Estimated by a model fitted to DFT

| compound | space group | case | functional | remark | result |
|---|---|---|---|---|---|
| HfZrO4 | Pc | complex of Ag at a Zr site and an extra, interstitial O atom, an ordered alloy | ML-HSE06 | shallow levels aren't counted | transition level above valence band (-1/-2) 1.9 eV |
| 4H-SiC | - | As_C substitutional defect paired with a single Be atom replacing Si at nearest-neighbour distance | ML-estimated HSE06 | shallow levels aren't counted | transition level above valence band (+1/0) 0.24 eV |
| rhombohedral LaAlO3 | R-3c | empty La lattice site directly beside an extra Cl atom between lattice sites | ML-estimated HSE06 | shallow levels aren't counted | -3/-4 ionization level above the VBM 4.12 eV |
| α-quartz SiO2 | - | I on the O sublattice paired with As substituting for Si at nearest-neighbour distance | ML-estimated HSE06 | shallow levels aren't counted | transition level above valence band (+2/+1) 2.58 eV |
| wurtzite GaN | - | substitutional Ca on the Ga site immediately neighbouring the W_Ga substitutional defect | ML-HSE06 | shallow levels aren't counted | location of ε(+1/0) above the valence band edge 2.38 eV |
| monoclinic HfO2 | - | complex of substitutional F on the O site and a single Li interstitial at nearest-neighbour separation | ML-HSE06 | shallow levels aren't counted | ε(+2/0) − E_V 5.02 eV |
| Si2N2O | Cmc21 | interstitial H paired with the Be-on-Si substitution at nearest-neighbour distance | ML-predicted HSE06 | shallow levels aren't counted | thermodynamic charge transition level (-1/-3) from the valence band 5.8 eV |
| baddeleyite (ZrO2) | - | first-neighbour pair formed by the O monovacancy and interstitial F | ML-HSE06 | shallow levels aren't counted | thermodynamic charge transition level (+2/+1) from the valence band 0.55 eV |
| ceria (CeO2) | - | Sc_Ce-H_i complex | surrogate HSE06 | shallow levels aren't counted | ε(0/-1) − E_V 3.51 eV |
| cubic In2O3 | - | nearest-neighbour pair of Si at a site normally held by O and a single Ge atom replacing In | ML-predicted HSE06 | shallow levels aren't counted | ε(+3/+1) referenced to the valence band edge 1.92 eV |
| wurtzite ZnO | - | complex of a Cl atom at an interstitial site and a Fe_i interstitial | ML-predicted HSE06 | shallow levels aren't counted | thermodynamic charge transition level (+3/+2) from the valence band 0.8 eV |
| wurtzite AlN | P63mc | nearest-neighbor pair of Ta in place of one Al atom and substitutional K on the Al sublattice | ML-predicted HSE06 | shallow levels aren't counted | +2/+1 ionization level above the VBM 0.81 eV |
| α-Al2O3 | - | Ga on the Al site beside a Fe atom occupying an Al site | surrogate HSE06 | shallow levels aren't counted | +1/0 charge-state transition energy above the VBM 1.15 eV |
| 2H-WSe2 | P63/mmc | single Li interstitial directly beside the Cl_Se substitutional defect | ML-estimated HSE06 | shallow levels aren't counted | +2/+1 level relative to the VBM 0.91 eV |
| cuprite Cu2O | - | Ti atom occupying a Cu site beside substitutional Ge on the Cu sublattice | surrogate HSE06 | shallow levels aren't counted | transition level above valence band (+2/+1) 0.99 eV |
| zinc-blende BAs | - | C on B's site next to Sn on B's site | estimated HSE06 | shallow levels aren't counted | transition level above valence band (+2/+1) 0.91 eV |
| SiGe, ordered as zinc blende (the real alloy is random) | - | nearest-neighbour pair of a single H interstitial and the Li interstitial | ML-estimated HSE06 | shallow levels aren't counted | thermodynamic +2/0 level above the valence band 0 eV |
| tetragonal SrTiO3 | I4/mcm | P_Ti-Sc_Ti complex | ML-HSE06 | shallow levels aren't counted | transition level for 0/-2 relative to the VBM 3.33 eV |
| beta-Ga2O3 | C2/m | complex of a Sc atom occupying a Ga site and Ta on the Ga site | surrogate HSE06 | shallow levels aren't counted | transition level for +1/0 relative to the VBM 3.82 eV |
| InGaZnO4 | P2/m | S_O-Se_O pair, an ordered alloy | ML-estimated HSE06 | shallow levels aren't counted | position of the +4/+2 level above the VBM 0.58 eV |
| β-Si3N4 | - | Be on Si's site next to interstitial H | ML-HSE06 | shallow levels aren't counted | E(-1/-3) − E_VBM 5.03 eV |
| molybdenite (MoS2) | P63/mmc | nearest-neighbour configuration of Cu at an interstitial site and the In_Mo substitutional defect | ML-predicted HSE06 | shallow levels aren't counted | location of ε(0/-1) above the valence band edge 0.06 eV |
| diamond (C) | - | nearest-neighbor pair of an O_i interstitial and magnesium in place of one carbon atom | estimated HSE06 | shallow levels aren't counted | thermodynamic -1/-2 level above the valence band 4.21 eV |
| CuAu-I ordered InGaAs2 | - | nearest-neighbor pair of substitutional W on the In sublattice and a Sc atom occupying an In site, an ordered alloy | surrogate HSE06 | shallow levels aren't counted | +3/+2 ionization level above the VBM 0.05 eV |
| c-Si | - | nearest-neighbor pair of a Si interstitial and a Na_i interstitial | ML-HSE06 | shallow levels aren't counted | transition level above valence band (0/-1) 0.93 eV |
| HfSiO4 | I41/amd | Sc on Hf's site next to Ti on Si's site | estimated HSE06 | shallow levels aren't counted | -2/-3 ionization level above the VBM 7.01 eV |